ML estimates for known or invented materials

CdIn2Se4 (I-4)
functional: ML-r2SCAN+rVV10
static k value: 10.1

Sc₂MnTe₂S₂ (Cm, no. 8)
functional: ML-r2SCAN and PBEsol+U
static k value: 23.6

Li2CoO2 (P212121)
functional: ML-DFT-r2SCAN
static k value: 8.1

InMnNd₃S₇ (P4₂/mmc, no. 131)
functional: ML-r2SCAN and HSE06
static k value: 17.1

Ba₃BeO₅ (P2₁/m, no. 11)
functional: ML-DFT-r2SCAN
static k value: 20.4

Sb₂TeS₂ (R3m, no. 160)
functional: ML-r2SCAN+rVV10
static k value: 203

Ba₆OSe₃S₂ (Immm, no. 71)
functional: ML-DFT-r2SCAN
static k value: 17.3

OsRhYS₅ (Pca2₁, no. 29)
functional: ML-r2SCAN and r2SCAN+rVV10
static k value: 20.8

Pa₂Mg₅CaO₂N₆ (Imm2, no. 44)
functional: ML-DFT-r2SCAN
static k value: 23.9

NbPbLaO₆ (P3̄1c, no. 163)
functional: ML-DFT-r2SCAN
static k value: 28.2

Sr2CaCdRhSe3S3 (P-1)
functional: ML-r2SCAN and r2SCAN+rVV10
static k value: 16.4

Nb₄GdNd₃Te₁₆ (C2/c, no. 15)
functional: ML-DFT-PBEsol
static k value: 24.0

TaNa₅O₅ (C2/c, no. 15)
functional: ML-DFT-r2SCAN
static k value: 7.2

CrAg₂S₄ (I4̄2m, no. 121)
functional: ML-r2SCAN and r2SCAN+rVV10
static k value: 9.4

Nb₂SO₈ (P1, no. 1)
functional: ML-DFT-r2SCAN
static k value: 20.6

HfNd₃As₂F₇ (P6₃/mmc, no. 194)
functional: ML-DFT-r2SCAN
static k value: 28.6